Neural-network predictions for real and hypothetical materials

| compound | space group | system | method | remark | result |
|---|---|---|---|---|---|
| interface of β-Ga1.25Al0.75O3 with β-Al1.5In0.25Ga0.25O3, pseudomorphic on β-Al0.25Ga1.75O3(−201) | - | - | an ML model of a dielectric-dependent hybrid with spin–orbit coupling | this method failed a lab check | conduction band offset (second layer relative to the first layer) 0.42 eV |
| Ti3Ge (110)/Si2N2O (110) interface | - | - | ML-r²SCAN+rVV10 | this method failed a lab check | work of separation (WoS) 2.77 J/m² |
| Gd3Cu4Si4 | Immm, No. 71 | - | ML-r2SCAN meta-GGA | - | E_f -0.64 eV per atom |
| TcSnO4 | Cmmm, No. 65 | 300 K | ML-r²SCAN+U | - | lattice thermal conductivity κ_l in the absence of isotopic disorder 49 W/(m K) |
| amorphous Hf–Sn–Na–Ga–O (13.1 at.% Hf, 12.4 at.% Sn, 9.3 at.% Na, 3.9 at.% Ga and 61.4 at.% O) | - | - | ML-r2SCAN meta-GGA | a learned potential made the glass | ε_s 14.2 |
| amorphous SiO2/HfO2 with an oxide layer of 50% Lu and 50% Ta | - | - | ML-r2SCAN meta-GGA | a learned potential made the glass; this method failed a lab check; the HfO2 is largely crystalline | ΔVt -0.075 V |
| Ca2Zn15SbMo2Pd10 | C2, No. 5 | (10-1) slab | an ML model of the study of adsorption in HSE06 (starting from r²SCAN's structures) | - | E_ads(S) from HSE06 -1.85 eV |
| RbInO2 | Pna21, No. 33 | (110) slab | ML-r2SCAN meta-GGA | - | surface energy per unit area 0.75 J/m² |
| Pd4Rh | Cmmm, No. 65 | (201) slab | ML-r2SCAN meta-GGA | - | vacuum work function 5.09 eV |
| Cd2MnO3(PO4) | Cm, No. 8 | - | ML-r²SCAN+U | - | effective hole mass 3.8 m0 |
| amorphous Sc55Si22Ta19Ti4 oxide | - | - | ML-HSE06 hybrid DFT | a learned potential made the glass | predicted bandgap with tail states 4.95 eV |
| tellurium(VI) oxide (TeO3) | P-1, No. 2 | - | ML-r2SCAN meta-GGA | - | electron effective mass 0.47 m0 |
| Mn2CuAl3 | Cmmm | - | ML-r2SCAN meta-GGA | - | predicted electronic band gap 0.00 eV |
| zinc orthosilicate (Zn2SiO4) | Fm-3c, No. 226 | - | ML-r2SCAN meta-GGA | - | optical dielectric constant 3.55 |
| GeVIrC | P63mc, No. 186 | - | ML-r2SCAN meta-GGA | - | predicted electronic band gap 0.00 eV |
| Mn4Cd2Ga2N | I4/mmm | - | ML-r2SCAN meta-GGA | - | predicted electronic band gap 0.00 eV |
| amorphous Si85Al8Sc7 oxide | - | - | an ML model of a learned potential | - | mass density (ρ) 2.27 g/cc |
| Sr2PbS2O9 | P4/ncc, No. 130 | - | ML-HSE06 hybrid DFT | - | predicted electronic band gap 5.97 eV |
| amorphous GeSbSe (atomic ratio Ge:Sb:Se = 37:11:52) | - | - | ML-r²SCAN with HSE06's shift | a learned potential made the glass; this method failed a lab check | predicted E_g (Tauc) 0.94 eV |
| CaNp4Sc4Si3O23 | P63 | - | ML-HSE06 hybrid DFT | - | optical dielectric constant 3.93 |
| BaAgRhF6 | P312, No. 149 | - | ML-r2SCAN meta-GGA | - | rigidity modulus 12.5 GPa |
| La3Ag5Al6 | Immm | (123) surface | ML-r2SCAN meta-GGA | - | r²SCAN adsorption energy of H2O -0.81 eV |
| LuCu7O12 | Im-3, No. 204 | (100) slab | ML-r2SCAN meta-GGA | - | surface energy per unit area 1.49 J/m² |
| Ti5Se4 (110)/GeS (100) interface | - | - | ML-r²SCAN+rVV10 | this method failed a lab check | work of separation (WoS) 0.55 J/m² |
| nickelous chloride (NiCl2) | R-3m, No. 166 | migration of the chlorine vacancy, ion charge: -1, path: the easiest | ML-r²SCAN+U+rVV10 on a learned potential's paths | - | migration energy barrier 1.15 eV |
| 1L-h-BN supported on CoSi2 (111) | - | - | ML-r²SCAN+rVV10 | - | unrelaxed work of adhesion 0.29 J/m² |
| AgNb2O6 | I222, No. 23 | - | ML-r2SCAN meta-GGA | - | electron effective mass 4.5 m0 |
| CoBi3Y8Sb12 | P1 | - | ML-r²SCAN+rVV10 | - | bulk modulus B 60 GPa |
| DyFe5Au3 | Pnma, No. 62 | - | ML-r2SCAN meta-GGA | 4f levels left out | predicted electronic band gap 0.00 eV |
| I4/mcm W5Si3(100) on I4/mmm Ca4Sb2O(001) | - | - | ML-r²SCAN+rVV10 with HSE06 band edges | this method failed a lab check | barrier height Φ_Bn 0.65 eV |
| Zr5Si3 contact to InP (110) | - | - | ML-r²SCAN with HSE06 band edges | this method failed a lab check | barrier height Φ_Bn 0.32 eV |
| MgGa2O4 | Imma | C on O's site, in the growth that favours it most | ML-r²SCAN with HSE06 band edges | further charges may be stable | formation energy with the Fermi level at midgap 4.50 eV |